Calculated results with some random noise added

- ferroelectric orthorhombic HfO$_2$, Ta–Si defect pair ($\mathrm{Ta_{Hf}}$–$\mathrm{Si_{Hf}}$): approximate HSE06 trap level E$_t$ − E$_v$ (+2/+1) 0.86 eV